Machine-learning estimates, not calculations

wurtzite AlN, Si_N substitutional defect and B occupying one Al site on neighbouring sites by ML-HSE06 (remark: shallow levels aren't counted) -> E(+2/+1) − E_VBM 1.56 eV
bixbyite Y2O3, Zr on the Y sublattice next to Sc substituting for Y by estimated HSE06 (remark: shallow levels aren't counted) -> +2/+1 ionization level above the VBM 0.35 eV